Formula; Method; Remark; ΔEv (film relative to the substrate) [eV]
cubic Cs2SnCl6 (110)/trigonal CaMg2N2 (0001) interface; ML-r2SCAN+rVV10 with HSE06 band edges; -; -3.2
cubic MgTe2 (100)/tetragonal AgGaS2 (110) interface; ML-r2SCAN+rVV10 with HSE06 band edges; -; 0.6
Fm-3m SrSe(100) on P21/c CaTiSiO5(100); ML-r2SCAN+rVV10 with HSE06 band edges; -; 3.1
Pnma BaI2(100) on P-4m2 CdZnTe2(100) [zincblende (110)]; ML-r2SCAN+rVV10 with HSE06 band edges; -; -1.5
rhombohedral RbErO2 (10-14)/trigonal GeS2 (01-11) interface; ML-r2SCAN+rVV10 with HSE06 band edges; 4f levels left out; 0.7
orthorhombic BiTaO4 (010)/cubic GaSb (111)A interface; ML-r2SCAN+rVV10 with HSE06 band edges; -; -3.2
cubic CaS (100)/tetragonal CdSnP2 (110) interface; ML-r2SCAN+rVV10 with HSE06 band edges; -; -1.1
cubic GeTe (100)/anti-K2NiF4-type Ca4P2O (110) interface; ML-r2SCAN+rVV10 with HSE06 band edges; -; 0.5
Pnma LaAsTe(100) on Pnma MoO3(100); ML-r2SCAN+rVV10 with HSE06 band edges; -; 3.0
rhombohedral B (01-12)/cubic InP (111)B interface; ML-r2SCAN+rVV10 with HSE06 band edges; -; 0.4
tetragonal XeF2 (101)/rhombohedral MgTiO3 (0001) interface, coincidence cell 2; ML-r2SCAN+rVV10 with HSE06 band edges; -; -1.5
3R-CuCrO2 (11-20)/trigonal CaCd2Sb2 (0001) interface; ML-r2SCAN+rVV10 with HSE06 band edges; -; -1.5
tetragonal Zn3P2 (001)/rhombohedral BaSnF6 (01-12) interface, coincidence cell 3; ML-r2SCAN+rVV10 with HSE06 band edges; -; 6.8
Fm-3m KI(110) on P213 FeSi(100); ML-r2SCAN+rVV10 with HSE06 band edges; -; -2.1
Pbca HfO2(010) on P21/c TaON(111), fit 2; ML-r2SCAN+rVV10 with HSE06 band edges; -; -1.6
I-42d ZnSnP2(110) on I-42d CdGeAs2(101); ML-r2SCAN+rVV10 with HSE06 band edges; -; -0.4